Estimated by a model fitted to DFT

## Pm-3m MgPd(110) on P-4m2 InGaP2(112) [zincblende (110)]
surrogate r2SCAN+rVV10 results
remark: this method failed a lab check: work of separation
interface separation energy: 1.68 J m-2

## TiSi₂(010) (Cmcm) grown on Mo₅Si₃(100) (I4/mcm)
surrogate r2SCAN+rVV10 results
interface separation energy: 5.09 J m-2

## NiSb(0001) (P6₃/mmc) grown on CuBr(110) (F-43m)
surrogate r2SCAN+rVV10 results
remark: this method failed a lab check: work of separation
interface separation energy: 1.4 J m-2

## ScSi(111) (Cmcm) grown on Mg(10-10) (P6₃/mmc)
surrogate r2SCAN+rVV10 results
interface separation energy: 1.58 J m-2

## Hf₃Ge₂(110) (P4/mbm) grown on CsAu(110) (Pm-3m)
surrogate r2SCAN+rVV10 results
remark: this method failed a lab check: work of separation
interface separation energy: 1.77 J m-2

## Co(100) (Fm-3m) grown on Ba₂ZrO₄(001) (I4/mmm)
surrogate r2SCAN+rVV10 results
remark: this method failed a lab check: work of separation
interface separation energy: 0.74 J m-2

## Fm-3m Yb(111) on P-6m2 MoP(0001)
surrogate r2SCAN+rVV10 results
interface separation energy: 3.01 J m-2

## Ti₃SiC₂(0001) (P6₃/mmc) grown on ErMg(110) (Pm-3m)
surrogate r2SCAN+rVV10 results
interface separation energy: 3.49 J m-2

## Pb(111) on WO2(100) (tugarinovite structure)
surrogate r2SCAN+rVV10 results
remark: this method has passed no lab check, and failed one on pairs that react
work of interfacial separation per unit area: 0.8 J m-2

## Pm-3m YPt3(110) on Pnma CaZrO3(100)
surrogate r2SCAN+rVV10 results
remark: this method failed a lab check: work of separation
interface separation energy: 2.31 J m-2

## Co₂MnGe(100) (Fm-3m) grown on NaF(100) (Fm-3m)
surrogate r2SCAN+rVV10 results
remark: this method failed a lab check: work of separation
interface separation energy: 0.61 J m-2

## Cu(100) (Fm-3m) grown on Bi(01-15) (R-3m)
surrogate r2SCAN+rVV10 results
interface separation energy: 1.56 J m-2